Estimates for ideal, clean interfaces

{"compound": "cubic Nb3Sn(111)/hexagonal LaGa2(0001) interface", "method": "ML-estimated r²SCAN+rVV10", "interfacial work of separation [J/m^2]": 3.73}